Estimates, from a fitted model

For each compound: ML-estimated energy gap [eV]; ML-estimated isotropic shear modulus [GPa]; ML-estimated energy of formation [eV/atom]; ML-estimated atomic volume [Å³/atom]
Sn3Lu4O12, 4.76 89 -2.99 12.3
AlBS4Tl2, 2.53 13.9 -0.74 23
Ag2SnBaO4, 2.10 24.7 -1.55 16.6
Ge2P2Te2Se3, 1.08 16.5 -0.18 25
Ge0.05Te0.95Pb0.98S0.02, 0.32 22.8 -0.34 33
WOs2ZrO9, 0.82 88 -1.97 11.6
Br0.4Cl3.6MoO, 1.91 6.8 -1.12 25
Cs2Si2S5, 4.02 7.1 -1.27 30
Fe2NaBO5, 2.05 51 -2.04 10.6
Ag0.8Au0.2Cu3TiS4, 1.59 26.5 -0.66 18.5
CeSCl0.8Br0.2, 2.60 27.4 -2.55 25
SnTe0.85Se0.15, 0.22 21.3 -0.32 31
InCeO3, 2.69 59 -2.90 14.0
In1.61Sb0.39Se1.3S1.7, 1.79 16.3 -0.57 25
KCdSiO3F, 5.16 30.4 -2.58 14.6
Co0.94Cu0.06Cl2 (R-3m), 3.66 11.5 -1.06 21
Ba1.02Mg1.98P2, 1.90 39.6 -1.12 25
N2OSeSCl2, 2.74 5.5 -0.09 22
FeCsNO, 1.54 18.8 -0.92 20
Sr2.4Ba0.6TbRhO6, 2.33 60 -2.84 14.8
Tl0.92Cs0.08Br, 2.92 8.0 -0.98 34
Al0.544Ga0.096In0.13B0.23N, 4.26 111 -1.16 10.4
ZnO0.89S0.11 (P63mc), 2.96 42.2 -1.73 12.8
Ag9In4K4S12, 2.06 13.7 -0.63 24